# A fitted model's guesses for real and hypothetical materials (not first-principles results)

ML-r²SCAN with HSE06 band edges run on LuB2 on diamond(001) (remark: this method failed a lab check) finished: electron barrier = 4.22 eV
ML-r²SCAN with HSE06 band edges run on La2Ni3–Ge(111) interface (remark: this method failed a lab check) finished: electron barrier = 0.49 eV
ML-r²SCAN with HSE06 band edges run on RhPb–BAs(110) interface (remark: this method failed a lab check) finished: electron barrier = 1.49 eV
ML-r²SCAN with HSE06 band edges run on Ta2Se–Si(001) interface (remark: this method failed a lab check) finished: electron barrier = 0.41 eV
ML-r²SCAN with HSE06 band edges run on PtIn2–F-terminated diamond(110) interface (remark: this method failed a lab check) finished: electron barrier = 0.67 eV
ML-r²SCAN with HSE06 band edges run on NiZn on β-Ga2O3(100) (remark: this method failed a lab check) finished: electron barrier = 0.29 eV
ML-r²SCAN with HSE06 band edges run on ScNiGa2–AlN(000-1) interface (remark: this method failed a lab check) finished: electron barrier = 2.01 eV
ML-r²SCAN with HSE06 band edges run on Zr2Pd–Ge(111) interface (remark: this method failed a lab check) finished: electron barrier = 0.46 eV
ML-r²SCAN with HSE06 band edges run on MgIn–4H-SiC(0001) interface (remark: this method failed a lab check) finished: electron barrier = 1.37 eV
ML-r²SCAN with HSE06 band edges run on ZrRu2–β-Ga2O3(001) interface (remark: this method failed a lab check) finished: electron barrier = 0.06 eV
ML-r²SCAN with HSE06 band edges run on ScSn2–InGaAs2(001) interface (remark: this method failed a lab check) finished: electron barrier = -0.42 eV
ML-r²SCAN with HSE06 band edges run on TiSe–6H-SiC(0001) interface (remark: this method failed a lab check) finished: electron barrier = 0.51 eV
ML-r²SCAN with HSE06 band edges run on Ta3Au–Ge(111) interface (remark: this method failed a lab check) finished: electron barrier = 0.53 eV
ML-r²SCAN with HSE06 band edges run on VP–Ge(110) interface (remark: this method failed a lab check) finished: electron barrier = 0.59 eV
ML-r²SCAN with HSE06 band edges run on Ti2Ga3–6H-SiC(000-1) interface (remark: this method failed a lab check) finished: electron barrier = 0.96 eV
ML-r²SCAN with HSE06 band edges run on PtGe–InGaP2(001) interface (remark: this method failed a lab check) finished: electron barrier = 0.97 eV
ML-r²SCAN with HSE06 band edges run on NbPt2–SiGe(001) interface (remark: this method failed a lab check) finished: electron barrier = 0.77 eV
ML-r²SCAN with HSE06 band edges run on PdCu3–H-terminated diamond(111) interface (remark: this method failed a lab check) finished: electron barrier = 4.72 eV
ML-r²SCAN with HSE06 band edges run on Au2Pb–ZnO(0001) interface (remark: this method failed a lab check) finished: electron barrier = -0.24 eV
ML-r²SCAN with HSE06 band edges run on Rh2Sn–AlN(10-10) interface (remark: this method failed a lab check) finished: electron barrier = 3.22 eV
ML-r²SCAN with HSE06 band edges run on IrSn2–GaSb(110) interface (remark: this method failed a lab check) finished: electron barrier = 0.43 eV
ML-r²SCAN with HSE06 band edges run on NbPd3–AlGaAs2(110) interface (remark: this method failed a lab check) finished: electron barrier = 0.87 eV
ML-r²SCAN with HSE06 band edges run on PtGe on AlGaN2(0001) (remark: this method failed a lab check) finished: electron barrier = 2.11 eV
ML-r²SCAN with HSE06 band edges run on ScPd3 on ZnTe(001) (remark: this method failed a lab check) finished: electron barrier = 1.04 eV
ML-r²SCAN with HSE06 band edges run on V3Ir on N-terminated diamond(001) (remark: this method failed a lab check) finished: electron barrier = 3.29 eV
ML-r²SCAN with HSE06 band edges run on TiRe–β-Ga2O3(-201) interface (remark: this method failed a lab check) finished: electron barrier = -0.27 eV
ML-r²SCAN with HSE06 band edges run on NbPtSi–GaN(10-10) interface (remark: this method failed a lab check) finished: electron barrier = 0.89 eV
ML-r²SCAN with HSE06 band edges run on ZrVSi–AlGaSb2(001) interface (remark: this method failed a lab check) finished: electron barrier = 0.50 eV
ML-r²SCAN with HSE06 band edges run on Pd5In3–β-Ga2O3(001) interface (remark: this method failed a lab check) finished: electron barrier = 1.11 eV
ML-r²SCAN with HSE06 band edges run on Pt2Ge on 4H-SiC(000-1) (remark: this method failed a lab check) finished: electron barrier = 1.03 eV
ML-r²SCAN with HSE06 band edges run on Zr3In–β-Ga2O3(-201) interface (remark: this method failed a lab check) finished: electron barrier = -0.30 eV
ML-r²SCAN with HSE06 band edges run on CoSi–AlN(000-1) interface (remark: this method failed a lab check) finished: electron barrier = 1.79 eV